Estimates, from a fitted model

For each compound: ML-estimated volume per atom [Å³]; ML-estimated enthalpy of formation ΔH_f [eV atom⁻¹]
KPr2CuO4: 16.79, -2.73
AlO: 12.22, -2.82
C2F5FeMoN3: 14.10, -1.25
CaNbCu3O6F: 12.20, -2.05
Eu2Ge2O7: 13.47, -2.72
CaBiCS4F: 20.6, -1.11
K3SCl0.55I0.45: 35.1, -1.55
Ca2FeBrO3: 15.35, -2.59
Zr3In2: 22.5, -0.43
MgBi2: 29.8, -0.18
NaVH2O4: 11.23, -1.85
IrK7O28P6Ta3: 15.34, -2.61
GdH2BrO2: 13.12, -2.21
Sr5Nb2V2O15: 14.20, -3.11
TlSeF5: 17.38, -1.75
TiH8Cr2NOF5: 9.19, -1.51
RbPB3Br7 (space group Pna21): 29.3, -0.79
InO7Si2Yb: 12.15, -3.06
SeNiB: 12.71, -0.21
Cs2GeSe3: 37.7, -1.07
Zn3Re2Ge2: 15.03, -0.09
CsLu3F10: 15.01, -4.18
Ba3AlBi3S7Br4: 29.2, -1.40
Tl5Nb2S4Br9: 29.2, -0.91